Neural-network predictions for known or invented materials (not simulated directly).

ML-r2SCAN meta-GGA run on Ge₃Pd₅ (No. 123) (remark: probably metallic, and in good metals electrons carry most of the heat) finished: minimum lattice thermal conductivity = 0.75 W/m-K